A fitted model's guesses for materials that may not exist

ML-r2SCAN+rVV10 with HSE06 band edges gives Pnma LaRhO3(001) on P63mc BeO(11-20) a VBO (LaRhO3 − BeO) of 1.85 eV.
ML-r2SCAN+rVV10 with HSE06 band edges predicts that a film of TiO2(101) (P4_2/mnm) on ZnV2O6(001) (C2/m) has a VBO (TiO2 − ZnV2O6) of 1.04 eV.